{"compound": "tetragonal Hf₂Ir₂InSb(001)", "space_group": "#122", "system": "from the bulk band edges", "method": "ML-r²SCAN", "ionisation energy [eV]": 4.43}
{"compound": "monoclinic Cs₂CS₃(111̄)", "space_group": "#15", "system": "from the bulk band edges", "method": "ML-HSE06", "ionisation energy [eV]": 4.86}
{"compound": "monoclinic SrV₃O₈(100)", "space_group": "#8", "system": "from the bulk band edges", "method": "ML-r²SCAN", "ionisation energy [eV]": 6.15}
{"compound": "Ba3BPS7", "space_group": "Pnma", "system": "(010) surface, from the bulk band edges", "method": "ML-r2SCAN+rVV10", "ionisation energy [eV]": 5.69}
{"compound": "orthorhombic K₂WOBr₅(001)", "space_group": "#62", "system": "from the bulk band edges", "method": "ML-HSE06", "ionisation energy [eV]": 6.59}
{"compound": "tetragonal Cs₂NbOF₅(101)", "space_group": "#107", "system": "from the bulk band edges", "method": "ML-HSE06", "ionisation energy [eV]": 7.97}
{"compound": "CsHgAlTe3", "space_group": "C2/c", "system": "(10-1) surface, from the bulk band edges", "method": "ML-r²SCAN", "ionisation energy [eV]": 4.71}
{"compound": "orthorhombic LaYGa₂O₆(010)", "space_group": "#70", "system": "from the bulk band edges", "method": "ML-r²SCAN", "ionisation energy [eV]": 6.69}
{"compound": "Li4SI2", "space_group": "I4/mmm", "system": "(110) surface, from the bulk band edges", "method": "ML-HSE06", "ionisation energy [eV]": 6.21}
{"compound": "tetragonal MnFe₂F₈(001)", "space_group": "#121", "system": "from the bulk band edges", "method": "ML-r2SCAN+U", "ionisation energy [eV]": 8.03}
{"compound": "orthorhombic Ca₂PN₃(010)", "space_group": "#36", "system": "from the bulk band edges", "method": "ML-HSE06", "ionisation energy [eV]": 3.31}
{"compound": "trigonal Li₂HoYTe₄(112̄0)", "space_group": "#156", "system": "from the bulk band edges", "method": "ML-HSE06", "remark": "4f levels left out", "ionisation energy [eV]": 5.24}